Surrogate-model predictions

{"formula": "beta-gallium sesquioxide", "case": "silicon–molybdenum defect pair (Si_{Ga}–Mo_{Ga})", "xc": "ML-estimated HSE06 hybrid DFT", "remark": "shallow levels aren't counted", "(+4/+3) thermodynamic transition level below the conduction band edge [eV]": 3.08}
{"formula": "β-trisilicon tetranitride", "sg": "P63/m", "case": "beryllium–iron defect pair (Be_{i}–Fe_{Si})", "xc": "surrogate HSE06 hybrid DFT", "remark": "shallow levels aren't counted", "(0/−2) thermodynamic transition level below the conduction band edge [eV]": 1.17}
{"formula": "alpha-beryllium monoxide", "case": "lithium–fluorine defect pair (Li_{i}–F_{O})", "xc": "ML-HSE06 hybrid DFT", "remark": "shallow levels aren't counted", "(0/−2) thermodynamic transition level below the conduction band edge [eV]": 1.58}
{"formula": "2H-tungsten(IV) selenide", "sg": "P63/mmc", "case": "rhenium–calcium defect pair (Re_{W}–Ca_{W})", "xc": "surrogate HSE06 hybrid DFT", "remark": "shallow levels aren't counted", "(−1/−2) thermodynamic transition level below the conduction band edge [eV]": 0.44}
{"formula": "ZrSiO4", "sg": "I41/amd", "case": "Zn on Si's site next to a vacancy of Si", "xc": "ML-HSE06 hybrid DFT", "remark": "shallow levels aren't counted", "(+1/0) thermodynamic transition level below the conduction band edge [eV]": 5.9}
{"formula": "monoclinic hafnium(IV) oxide", "sg": "P21/c", "case": "yttrium–manganese defect pair (Y_{Hf}–Mn_{Hf})", "xc": "ML-predicted HSE06 hybrid DFT", "remark": "shallow levels aren't counted", "(+2/+1) thermodynamic transition level below the conduction band edge [eV]": 5.49}
{"formula": "α-quartz SiO2", "sg": "P3221", "case": "Cu on Si's site next to interstitial K", "xc": "surrogate HSE06 hybrid DFT", "remark": "shallow levels aren't counted", "(+1/0) thermodynamic transition level below the conduction band edge [eV]": 7.15}
{"formula": "hexagonal lanthanum sesquioxide", "case": "nitrogen–copper defect pair (N_{O}–Cu_{La})", "xc": "ML-predicted HSE06 hybrid DFT", "remark": "shallow levels aren't counted", "(+3/+2) thermodynamic transition level below the conduction band edge [eV]": 3.56}